Values estimated by a neural network.

When KPd3Al2 (P6/mmm) is calculated with ML-r2SCAN, the cohesion energy is 4.00 eV per atom.
When CaSi(PO4)2 (C2/c) is calculated with ML-r2SCAN, the cohesion energy is 5.86 eV per atom.
When CaYCu2Si2 (P-3m1) is calculated with ML-r2SCAN, the cohesion energy is 4.48 eV per atom.
When Sr6TlNi3Ag3As13 (P-4m2) is calculated with ML-r2SCAN, the cohesion energy is 3.44 eV per atom.
When In24PdAs7Te24 (Cm) is calculated with ML-r2SCAN+rVV10, the cohesion energy is 3.03 eV per atom.
When SrCaSc2In4 (R-3m) is calculated with ML-r2SCAN, the cohesion energy is 3.18 eV per atom.
When RbHgPS4 (Pna2_1) is calculated with ML-r2SCAN+rVV10, the cohesion energy is 3.17 eV per atom.
We ran ML-r2SCAN on CrPd4Sb (P4/mmm) and found that its cohesion energy is 4.04 eV per atom.
When Zr6Hg2O3 (P-3m1) is calculated with ML-r2SCAN, the cohesion energy is 5.54 eV per atom.
We ran ML-r2SCAN on Sc3InSe6 (Cmc21) and found that its cohesion energy is 4.51 eV per atom.
We ran ML-r2SCAN on AcNaZnN2 (P3m1) and found that its cohesion energy is 3.73 eV per atom.
We ran ML-r2SCAN on In3Ga8Sn3 (Immm) and found that its cohesion energy is 2.70 eV per atom.
When Rb3(SH)S (P2_1/c) is calculated with ML-r2SCAN+rVV10, the cohesion energy is 2.80 eV per atom.
When V4W5Cr (P4/mmm) is calculated with ML-r2SCAN, the cohesion energy is 6.27 eV per atom.
When Mn2AlZn2InCu3Pb3 (Amm2) is calculated with ML-r2SCAN, the cohesion energy is 2.90 eV per atom.
We ran ML-r2SCAN on UNi5Cu4 (Cmmm) and found that its cohesion energy is 4.51 eV per atom.
We ran ML-r2SCAN+rVV10 on TaNb3Se8 (R-3m) and found that its cohesion energy is 5.17 eV per atom.
When KCaInCl6 (C2) is calculated with ML-r2SCAN+rVV10, the cohesion energy is 3.60 eV per atom.
We ran ML-r2SCAN on Ni3In2Ge (P6/mmm) and found that its cohesion energy is 3.94 eV per atom.
When Hf5Si3B (P6_3/mcm) is calculated with ML-r2SCAN, the cohesion energy is 6.59 eV per atom.
We ran ML-r2SCAN on Sr2Ni4Sb5 (Cm) and found that its cohesion energy is 3.65 eV per atom.
When KFeO3 (R-3c) is calculated with ML-r2SCAN, the cohesion energy is 4.09 eV per atom.
When (NF4)(BF4) (Pbcm) is calculated with ML-r2SCAN+rVV10, the cohesion energy is 3.47 eV per atom.
When Rb3La2PuS6 (C2/m) is calculated with ML-r2SCAN+rVV10, the cohesion energy is 4.87 eV per atom.